Estimated by a model fitted to DFT

With ML-predicted r2SCAN+rVV10, we obtain for Pm-3m TaIr3(100) on F-43m BeSe(110) (remark: this method failed a lab check: work of separation) a W_sep of 2.08 J/m2. Calculations on a film of Mo₃Te₄(101̄1) on Ba₂ZnBi₂(010) with ML-predicted r2SCAN+rVV10 (remark: this method failed a lab check: work of separation) yield a W_sep of 0.92 J/m2.